# Estimates from a network trained on simulations for known or invented materials

non-crystalline Si0.57Al0.35Ba0.08O1.59N0.1 by ML-HSE (remark: a learned potential made the glass) -> predicted gap with tail states 4.97 eV
amorphous Si67Y26Mo7 oxide by ML-r²SCAN (remark: a learned potential made the glass) -> predicted gap with tail states 3.54 eV
non-crystalline Ga9Ge7As55Se29 (at.%) by ML-r2SCAN+D3 (remark: a learned potential made the glass) -> predicted gap without tail states 1.43 eV
non-crystalline Ga61S39 (at.%) by ML-HSE (remark: a learned potential made the glass) -> predicted gap without tail states 2.28 eV
non-crystalline Mg0.63Si0.28La0.09O1.05N0.18 by ML-r²SCAN (remark: a learned potential made the glass) -> predicted gap with tail states 3.18 eV
amorphous Ga47Si10Se43 by ML-r2SCAN+D3 (remark: a learned potential made the glass) -> predicted gap without tail states 1.85 eV
non-crystalline Ga11As12S77 (at.%) by ML-HSE (remark: a learned potential made the glass) -> predicted gap without tail states 2.43 eV
amorphous Si51Sr36Ta13 oxynitride with 14% N by ML-HSE (remark: a learned potential made the glass) -> predicted gap with tail states 4.39 eV
amorphous Ti41Si36Ta13Al10 oxide by ML-r²SCAN (remark: a learned potential made the glass) -> predicted gap with tail states 3.13 eV
non-crystalline Al2O3–MgO–SiO2 (30.7 mol% Al2O3, 58.8 mol% MgO, 10.5 mol% SiO2) by ML-HSE (remark: a learned potential made the glass) -> predicted gap with tail states 4.86 eV
amorphous Si79Ta21 oxynitride with 35% N by ML-HSE (remark: a learned potential made the glass) -> predicted gap with tail states 3.30 eV
non-crystalline Si0.54Ta0.26Ti0.2O1.42N0.47 by ML-HSE (remark: a learned potential made the glass) -> predicted gap with tail states 3.24 eV
non-crystalline La2O3–SiO2 (60 mol% La2O3, 40 mol% SiO2) by ML-r²SCAN (remark: a learned potential made the glass) -> predicted gap with tail states 4.16 eV
non-crystalline Si0.45Mg0.34Ta0.21O0.9N0.58 by ML-HSE (remark: a learned potential made the glass) -> predicted gap with tail states 3.71 eV
amorphous Se39Sc29Al26Y6 oxide by ML-HSE (remark: a learned potential made the glass) -> predicted gap with tail states 4.74 eV
non-crystalline Ga19Si5Se76 (at.%) by ML-HSE (remark: a learned potential made the glass) -> predicted gap without tail states 1.96 eV
non-crystalline SiO2–La2O3–Ta2O5–SrO (56.2 mol% SiO2, 19.2 mol% La2O3, 17.8 mol% Ta2O5, 6.8 mol% SrO) by ML-r²SCAN (remark: a learned potential made the glass) -> predicted gap with tail states 4.16 eV
non-crystalline Si15As22Te63 (at.%) by ML-r2SCAN+D3 (remark: a learned potential made the glass) -> predicted gap without tail states 1.13 eV
non-crystalline Al0.53Si0.47O1.12N0.41 by ML-r²SCAN (remark: a learned potential made the glass) -> predicted gap with tail states 3.53 eV
non-crystalline Si24As7Te69 (at.%) by ML-r2SCAN+D3 (remark: a learned potential made the glass) -> predicted gap without tail states 1.23 eV
amorphous Se45Y31Sc24 oxide by ML-r²SCAN (remark: a learned potential made the glass) -> predicted gap with tail states 3.45 eV
amorphous As21Se31Te48 by ML-HSE (remark: a learned potential made the glass) -> predicted gap without tail states 1.46 eV
non-crystalline Ge30Sb6Se37S27 (at.%) by ML-HSE (remark: a learned potential made the glass) -> predicted gap without tail states 2.41 eV
non-crystalline Ge7As13Te34Se46 (at.%) by ML-HSE (remark: a learned potential made the glass) -> predicted gap without tail states 1.70 eV